Estimates, from a fitted model

Columns: ML-estimated Debye temperature [K]; ML-estimated formation enthalpy [eV/atom]; ML-estimated modulus of compression [GPa]
V$_{3}$Ga$_{0.9}$Ni$_{0.1}$ (I4/mmm, #139) 423 -0.26 163
Ta$_{2}$TiAlC$_{2}$ 512 -0.75 213
PrGeCo3 306 -0.40 113
Sr$_{2}$YRhO$_{6}$ 442 -2.6 143
YPd$_{2}$In 238 -0.8 107
LaGa$_{2}$Fe$_{3}$ 334 -0.32 101
S2H4O3 247 -0.79 10.1
YbGe$_{0.12}$B$_{1.88}$Os$_{3}$ 321 -0.34 268